Surrogate-model predictions

ML-estimated r²SCAN+rVV10 gives TaN (101̄1) (P6̄2m)/hexagonal NbN (101̄1) an interface separation energy of 3.49 J/m2. ML-estimated r²SCAN+rVV10 predicts that Au (110)/ScSb (100) has an interface separation energy of 1.7 J/m2. ML-estimated r²SCAN+rVV10 gives AgMg(110) on KMgF3(110) (cubic perovskite structure) (remark: this method failed a lab check: a work of adhesion's change between two substrates) a work of interfacial separation per unit area of 0.68 J/m2. ML-estimated r²SCAN+rVV10 predicts that Cmcm YSi(111) on Fm-3m Pd(110) has an interface separation energy of 3.94 J/m2.